Calculated results with some random noise added

approximate HSE06 predicts that the nearest-neighbour pair of the Ti-on-Mg substitution and Sc substituting for Mg in MgO [Fm-3m] has a binding energy when E_F lies at mid-gap of -0.19 eV.
approximate HSE06 predicts that a complex of one C atom in place of a host Al atom and C substituting for Al at nearest-neighbour separation in α-Al2O3 has a binding energy (positive if they attract) (C_Al(-1) + C_Al(-1) → C_Al–C_Al(-2)) of 4.78 eV.
approximate HSE06 gives a nearest-neighbor pair of an iron interstitial and carbon replacing a silicon atom in diamond cubic Si a binding energy (positive if they attract) (Fermi level at the conduction band's bottom) of -0.16 eV.
approximate HSE06 gives the V_O defect with Si substituting for Hf as its nearest neighbour in monoclinic HfO2 a reaction energy gain for Si_Hf(0) + v_O(0) → Si_Hf–v_O(0) of 0.71 eV.
approximate HSE06 predicts that S_O + V_O complex carrying total charge +2 in TiO2 (rutile) has an activation energy for migration (within the (0 0 1) plane) of 1.34 eV.
approximate HSE06 gives a C interstitial beside P substituting for C in 4H-SiC a binding energy (attraction positive) for P_C(+1) + C_i(0) → P_C–C_i(+1) of 0.32 eV.
approximate HSE06 predicts that substitutional fluorine on the oxygen sublattice next to nitrogen on the oxygen site in rhombohedral LaAlO3 has a stabilization energy of the pair in F_O(+1) + N_O(0) → F_O–N_O(+1) of -0.02 eV.
approximate HSE06 gives lithium replacing an aluminum atom paired with titanium at an aluminum site in wurtzite AlN a binding energy evaluated at the conduction band's bottom of 0.14 eV.
approximate HSE06 gives Mg on Ga's site next to Si on Ga's site in β-Ga2O3 [C2/m] a neutral binding energy of 4.04 eV.
approximate HSE06 gives the Ga_Hf-Mg_Hf pair in Hf0.5Zr0.5O2 in hafnia's polar orthorhombic form, with Hf and Zr in alternate (001) planes (remark: some electrons of Ga_Hf–Mg_Hf(-5) may be the host's own; Ga_Hf–Mg_Hf(-5) may not be converged; the host may rearrange around Ga_Hf–Mg_Hf(-5); some electrons of Ga_Hf(-3) may be the host's own; the host may rearrange around Ga_Hf(-3)) an association energy for Ga_Hf(-3) + Mg_Hf(-2) → Ga_Hf–Mg_Hf(-5) of -0.55 eV.
approximate HSE06 gives the C_N substitutional defect in the first coordination shell of an extra H atom between lattice sites in Si2N2O [Cmc21] a neutral-state association energy of 3.94 eV.
approximate HSE06 gives Be on B moving with a neighbouring V_B in charge state -4 in BAs (zinc-blende) (remark: The guest and the vacancy have formal charges of one sign, so they may repel, and be kept together only by the definition; In r2SCAN a form with the empty site further from the guest, or the host further rearranged, lies up to 0.3 eV below the lowest compact form; The r2SCAN search in 216 sites also met a path whose top is at only about 3.1 eV) a migration barrier (in all three dimensions) of 4.07 eV.
approximate HSE06 predicts that a nearest-neighbor pair of zirconium in place of one silicon atom and gallium replacing a silicon atom in α-quartz SiO2 [P3221] (remark: the host may rearrange around Ga_Si–Zr_Si(+1)) has a binding energy (positive if they attract) (Ga_Si(+1) + Zr_Si(0) → Ga_Si–Zr_Si(+1)) of 0.29 eV.
approximate HSE06 predicts that the nearest-neighbour configuration of the Hf-on-In substitution and substitutional Zn on the In site in bixbyite In2O3 [Ia-3] has a binding energy (positive if they attract) (Hf_In(+1) + Zn_In(0) → Hf_In–Zn_In(+1)) of 0.26 eV.
approximate HSE06 predicts that the V_B defect with the H_i defect as its nearest neighbour in bulk hexagonal BN (remark: v_B can rearrange into a lower defect) has a binding energy (positive if they attract) (v_B(-1) + H_i(-1) → v_B–H_i(-2)) of 4.2 eV.
approximate r2SCAN gives He in interstitial configuration in hcp Ti a migration enthalpy (in all three dimensions) of 0.38 eV.
approximate HSE06 gives B on Ge's site next to In on Ge's site in Ge-I a stabilization energy of the pair in B_Ge(-1) + In_Ge(-1) → B_Ge–In_Ge(-2) of -0.34 eV.
approximate r2SCAN predicts that vacancy-mediated P diffusion in GaAs [F-43m] (zinc-blende, on As's site, paired with a vacancy of As, charge +1) has a migration enthalpy (in all three dimensions) of 3 eV.
approximate HSE06 gives the nearest-neighbour pair of a vacancy left by a missing In atom and substitutional O on the P site in ZB InP (remark: O_P–v_In(+2) can rearrange into a lower defect; O_P–v_In can rearrange into a lower defect; the host may rearrange around O_P–v_In(+2); v_In(0) can rearrange into a lower defect; the host may rearrange around v_In(0); v_In can rearrange into a lower defect) an energy lowering upon pairing, O_P(+1) + v_In(0) + h⁺ → O_P–v_In(+2) of 1.9 eV.
approximate HSE06 predicts that Ni on interstitial sites in charge state 0 in HfSiO4 (zircon-type) has an energy barrier for diffusion (excluding formation) (along [0 0 1]) of 0.2 eV.
approximate HSE06 predicts that N at an O site paired with a missing O atom in hexagonal La2O3 (remark: a level of N_O–v_O may be missing) has a binding energy (positive if they attract) (N_O(-1) + v_O(-2) → N_O–v_O(-3)) of -0.65 eV.
approximate r2SCAN gives the interstitial H atom in TaC (rock-salt) an energy barrier for diffusion (excluding formation) (in all three dimensions) of 0.62 eV.
approximate HSE06 predicts that the Sn_Zn-Sn_Zn pair in wurtzite ZnO (remark: Sn_Zn–Sn_Zn(+4) may not be converged) has an energy gain upon Sn_Zn(+2) + Sn_Zn(+2) → Sn_Zn–Sn_Zn(+4) of -1.35 eV.
approximate HSE06 gives S_O with a neighbouring V_O, q = 0 in Y3Al5O12 (garnet) (remark: At the highest saddle the closed shell isn't the lowest electronic state) a hopping barrier for long-range diffusion (along [1 -1 -1]) of 3.85 eV.
approximate HSE06 predicts that Li on the Ga sublattice with the H interstitial as its nearest neighbour in wurtzite GaN [P63mc] has a Fermi-level-dependent binding energy at the valence band's top of 1.18 eV.
approximate HSE06 predicts that the first-neighbour pair formed by Sn substituting for In and one Sn atom in place of a host In atom in CuAu-I ordered InGaAs2 [P-4m2] (an ordered alloy) (remark: Sn_In–Sn_In(+2) can rearrange into a lower defect) has a binding energy (attraction positive) for Sn_In(+1) + Sn_In(+1) → Sn_In–Sn_In(+2) of -0.32 eV.
approximate r2SCAN gives interstitial As diffusion in YOF [R-3m] (rhombohedral, charge -1) (remark: The lowest form's or the saddle's largest moves, in the smaller cell and then in HSE06, add up to over 0.8 Å, so HSE06's value is less sure) a migration barrier (in all three dimensions) of 1.04 eV.
approximate HSE06 predicts that C at a N site next to substitutional P on the Si sublattice in β-Si3N4 (remark: some electrons of C_N–P_Si(-4) may be the host's own; C_N–P_Si(-4) may not be converged; some electrons of P_Si(-3) may be the host's own) has a reaction energy gain for C_N(-1) + P_Si(-3) → C_N–P_Si(-4) of -1.09 eV.
approximate r2SCAN gives the -1 state of interstitial Sb in SiGe (ordered zinc-blende) a kinetic barrier to long-range diffusion (within the (1 -1 -1) plane) of 1.13 eV.
approximate r²SCAN predicts that vanadium diffusing interstitially in cubic ZnTe [F-43m, No. 216] (zinc-blende, q = +2, unpaired electrons: 3) (remark: The search reached its limit of time before it had tried every likely hop, so a lower path is likelier than usual) has a migration barrier (in all three dimensions) of 1.24 eV.
approximate r2SCAN predicts that platinum hopping via vacancies in Ru [P63/mmc] (hcp, on Ru's site, paired with a vacancy of Ru) has a migration barrier (within the (0 0 1) plane) of 2.32 eV.